Estimated by a model fitted to DFT

diamond cubic Si in No. 227, Mn–Zn complex (Mn_i–Zn_Si)
functional: ML-HSE06
pairing energy for (Zn_Si-Mn_i)^0 from Zn_Si^- + Mn_i^+ (positive = bound): 2.01 eV

monoclinic Ga2O3, Fe–C complex (Fe_Ga–C_O)
functional: estimated HSE06
pairing energy for (C_O-Fe_Ga)^2- from C_O^- + Fe_Ga^- (positive = bound): -0.25 eV

monoclinic HfO2 in P21/c, As on Hf's site next to Ni on Hf's site
functional: surrogate HSE06
pairing energy for neutral pair from neutral constituents (positive = bound): 2.55 eV

2H-WS2 in P63/mmc, interstitial H next to interstitial Mn
functional: estimated HSE06
pairing energy for E_F = E_v + E_g/2 (positive = bound): 1.3 eV

monoclinic ZrO2 in P21/c, Ag on Zr's site next to Al on Zr's site
functional: surrogate HSE06
remark: shallow levels aren't counted
transition level ε(3-/4-) measured from the VBM: 2.3 eV

C in No. 227, Fe–Sn complex (Fe_i–Sn_C)
functional: ML-HSE06
remark: shallow levels aren't counted
transition level ε(+/0) measured from the VBM: 3.58 eV

cubic BAs in No. 216, Nb–Cd complex (Nb_B–Cd_B)
functional: estimated HSE06
pairing energy for (Cd_B-Nb_B)^- from Cd_B^- + Nb_B^0 (positive = bound): 0.15 eV

zinc-blende GaP in F-43m, Ag on Ga's site next to In on Ga's site
functional: surrogate HSE06
remark: shallow levels aren't counted
transition level ε(0/-) measured from the VBM: 0.31 eV

zinc-blende GaSb in No. 216, W–O complex (W_Ga–O_Sb)
functional: ML-predicted HSE06
pairing energy for (O_Sb-W_Ga)^0 from O_Sb^- + W_Ga^+ (positive = bound): 1 eV

wurtzite GaN in No. 186, Sr–Sc complex (Sr_Ga–Sc_Ga)
functional: ML-HSE06
pairing energy for (Sc_Ga-Sr_Ga)^+ from Sc_Ga^0 + Sr_Ga^+ (positive = bound): 0.1 eV

α-quartz SiO2 in No. 154, vacancy–Zn complex (V_Si–Zn_Si)
functional: ML-estimated HSE06
remark: shallow levels aren't counted
transition level ε(2-/4-) measured down from the CBM: 2.08 eV

sapphire (Al2O3), S–Ba complex (S_O–Ba_Al)
functional: ML-estimated HSE06
pairing energy for neutral pair from neutral constituents (positive = bound): 1.58 eV

rutile GeO2 in P42/mnm, F on O's site next to interstitial C
functional: ML-estimated HSE06
pairing energy for n-type limit, E_F = E_c (positive = bound): 0.99 eV

rutile TiO2 in No. 136, diffusion of interstitial Fe, q = +2
functional: surrogate r2SCAN
migration barrier: 1.39 eV

MgO in No. 225, Li–C complex (Li_Mg–C_O)
functional: ML-predicted HSE06
pairing energy for (C_O-Li_Mg)^2- from C_O^- + Li_Mg^- (positive = bound): -0.53 eV

cuprite (Cu2O), Be–Cl complex (Be_i–Cl_O)
functional: ML-estimated HSE06
pairing energy for E_F = E_v + E_g/2 (positive = bound): 0.63 eV

BN in F-43m, Ta on B's site next to interstitial N
functional: surrogate HSE06
remark: shallow levels aren't counted
transition level ε(0/-) measured from the VBM: 4.81 eV

fcc Au in No. 225, vacancy-assisted diffusion of substitutional In on Au sites
functional: ML-predicted r2SCAN
migration barrier: 0.85 eV

diamond-cubic Ge in Fd-3m, As on Ge's site next to interstitial Na
functional: ML-estimated HSE06
pairing energy for n-type limit, E_F = E_c (positive = bound): 0.11 eV

beta-Si3N4 in P63/m, Li on Si's site next to Lu on Si's site
functional: estimated HSE06
pairing energy for E_F = E_v + E_g/2 (positive = bound): -0.82 eV

ordered Hf0.5Zr0.5O2 in No. 7, Ti–Ga complex (Ti_Zr–Ga_Zr), ordered alloy phase
functional: estimated HSE06
pairing energy for neutral pair from neutral constituents (positive = bound): 0.22 eV

InGaZnO4 in No. 10, Ga–Ti complex (Ga_i–Ti_In), ordered alloy phase
functional: ML-predicted HSE06
remark: shallow levels aren't counted
transition level ε(+/0) measured from the VBM: 2.94 eV

ZnO in P63mc, Al migration by the interstitial mechanism, wurtzite, charge +1
functional: estimated HSE06
migration barrier: 1.09 eV

4H-SiC in No. 186, vacancy-assisted diffusion of substitutional Bi on Si sites, q = 0
functional: ML-predicted HSE06
migration barrier: 5.61 eV

Y2O3 in Ia-3, Zn migration by the vacancy mechanism, bixbyite, on Y's site, paired with a vacancy of Y, charge -3
functional: estimated r2SCAN
migration barrier: 2.41 eV

zinc-blende Si0.5Ge0.5 in No. 216, H–Co complex (H_i–Co_Si), ordered alloy phase
functional: ML-HSE06
remark: shallow levels aren't counted
transition level ε(0/2-) measured from the VBM: 1.02 eV

rhombohedral YOF in No. 166, diffusion of interstitial Sn, q = 0
functional: ML-estimated HSE06
migration barrier: 1.46 eV

hexagonal La2O3 in P-3m1, Sb on La's site next to interstitial O
functional: surrogate HSE06
remark: shallow levels aren't counted
transition level ε(3+/2+) measured from the VBM: 0.51 eV

wurtzite AlN in No. 186, As–As complex (As_N–As_N)
functional: ML-estimated HSE06
pairing energy for (As_N-As_N)^3+ from As_N^+ + As_N^2+ (positive = bound): 0.98 eV

bixbyite In2O3 in No. 206, Zn–Y complex (Zn_In–Y_In)
functional: estimated HSE06
pairing energy for n-type limit, E_F = E_c (positive = bound): 0.08 eV

zinc-blende GaAs in F-43m, Si on Ga's site next to interstitial Li
functional: ML-estimated HSE06
pairing energy for E_F = E_v + E_g/2 (positive = bound): -0.38 eV

zinc-blende CdTe in No. 216, diffusion of interstitial Au, q = -1
functional: surrogate HSE06
migration barrier: 0.74 eV